Surrogate-model predictions for possibly hypothetical materials.

formula & space group & case & functional & remark & result \\
\hline
interface of In$_{0.1875}$Al$_{0.125}$Ga$_{0.6875}$As$_{0.875}$P$_{0.125}$ with GaAs$_{0.5}$P$_{0.375}$Sb$_{0.125}$, pseudomorphic on Hg$_{0.3125}$Mg$_{0.6875}$S(110) & - & - & ML-HSE06+SOC & this method failed a lab check & hole barrier from the first layer into the second -0.2 eV \\
LaBi$_{2}$O$_{4}$F & No. 123 & - & ML-HSE & - & predicted band gap 2.1 eV \\
Hf$_{3}$Zn$_{3}$N & No. 227 & neutral N vacancy (V$_{N}$), μ_N at the N-rich limit & ML-r²SCAN & - & defect formation energy 4.4 eV \\
Sr3MgPtO6 & R-3c & Te on O's site & ML-DD-RSH-CAM & further charges may be stable & transition level above valence band (0/-1) 4.3 eV \\
β-AlIn0.5Ga0.5O3/β-Al0.5Ga1.5O3 on β-Al0.5In0.25Ga1.25O3(010) & - & - & an ML model of a dielectric-dependent hybrid+SOC & this method failed a lab check & hole barrier from the first layer into the second -0.1 eV \\
Ca3La2AlGa3Au3 & C2/m & - & ML-GGA-PBEsol & - & resistivity at 300 K 86 μΩ cm \\
tetragonal LaCuOSe (100) on top of trigonal BaMg$_{2}$P$_{2}$ (0001) & - & - & ML-r2SCAN+rVV10 & this method failed a lab check & work of separation 1.1 J/m² \\
TiB$_{2}$/AlN (000$\bar{1}$) interface & - & - & ML-r2SCAN with HSE06 band edges & this method failed a lab check & electron barrier 0.6 eV \\
ordered GaAs$_{0.5}$P$_{0.5}$ & No. 115 & As on the Ga site (As$_{Ga}$), under the most favorable growth conditions for the defect & ML-r2SCAN+rVV10 with HSE06 band edges & further charges may be stable & formation energy with Fermi level in mid gap 1.8 eV \\
SiO$_{2}$/HfO$_{2}$ (amorphous, oxide dipole layer with Ac/C = 75/25) & - & - & ML-r²SCAN & a learned potential made the glass; this method failed a lab check; the HfO2 is largely crystalline & threshold shift -0.62 V \\
TaO2(ONa)·Na2O & Pc & - & ML-r2SCAN+rVV10 & - & shear modulus 40 GPa \\
Al0.5Ga0.5Sb/In0.25Al0.75As0.1875Sb0.8125 on InAs(001) & - & - & ML-HSE06+SOC & this method failed a lab check & electron barrier from the first layer into the second 0.1 eV \\
Cs$_{4}$Li$_{2}$MgHfAs$_{4}$ & No. 121 & (211) slab, from the bulk band edges & ML-HSE & - & ionization potential 3.0 eV \\
In8Ga16PAs23 & Pm & - & ML-HSE & - & energy of formation -0.4 eV per atom \\
NaScSe2 & I41/amd & - & ML-r2SCAN+rVV10 & without LO-TO splitting & top optical phonon 252 cm⁻¹ \\
fcc Al (111)/orthorhombic ScAlN$_{2}$ (100) [wurtzite (11-20)] & - & - & ML-r2SCAN+rVV10 with HSE06 band edges & this method failed a lab check & electron barrier 1.5 eV \\
Pd impurity in Mo at T = 600 K & - & - & ML-r²SCAN & - & free energy of segregation to grain boundaries -1.2 eV \\
V2RuRh & C2/m & - & ML-r²SCAN & - & predicted band gap 0.0 eV \\
CuMgBe$_{2}$AlO$_{5}$ & No. 160 & neutral O vacancy (V$_{O}$), μ_O at the O-rich limit & ML-r²SCAN & - & defect formation energy 5.9 eV \\
NdZnAsO & No. 129 & temp. 300 K & ML-r²SCAN & - & isotopically pure lattice thermal conductivity 6 W/(m K) \\
titanium dioxide (TiO$_{2}$) & No. 62 & (100) slab & ML-r2SCAN+D4 & - & ionization potential 8.2 eV \\
interface of In$_{0.0625}$Al$_{0.9375}$As$_{0.6875}$P$_{0.3125}$ with AlAs, pseudomorphic on InP(001) & - & - & ML-HSE06+SOC & this method failed a lab check & hole barrier from the first layer into the second 0.0 eV \\
Zr$_{6}$V$_{6}$AlSi$_{5}$ & No. 190 & - & ML-r²SCAN & - & bulk modulus 139 GPa \\
Si0.28125Ge0.71875/Si0.65625Ge0.34375 on Si0.75Ge0.25(110) & - & - & ML-HSE06+SOC & this method failed a lab check & hole barrier from the first layer into the second 0.4 eV \\
Sn(100) on LiCl(110) (rock salt structure) & - & - & ML-r2SCAN+rVV10 & this method failed a lab check & work of separation 0.3 J/m² \\
cubic ScNiSb (110)/hexagonal MoTe$_{2}$ (0001) heterojunction, fit 2 & - & - & ML-r2SCAN+rVV10 with HSE06 band edges & - & valence offset (film less substrate) 0.9 eV \\
Nb impurity in W at T = 650 K & - & - & ML-r²SCAN & - & free energy of segregation to grain boundaries -0.3 eV \\
CuPdSn & No. 139 & - & ML-PBEsol+SOC & - & resistivity at 300 K 10 μΩ cm \\
HfSn/ZnO (0001) interface & - & - & ML-r²SCAN & - & interface energy -3.2 J/m² \\
BaAgPoF & No. 129 & - & ML-r2SCAN+rVV10 & - & mean electron mass 0.21 electron masses \\
ordered In$_{0.75}$Ga$_{0.25}$P & No. 215 & Ga-site Mg (Mg$_{Ga}$) & ML-r2SCAN with HSE06 band edges & further charges may be stable & transition level above valence band (+1/0) 0.0 eV \\
Fe$_{5}$Si$_{3}$/AlGaN$_{2}$ (0001) interface & - & - & ML-r²SCAN & - & interface energy 2.4 J/m² \\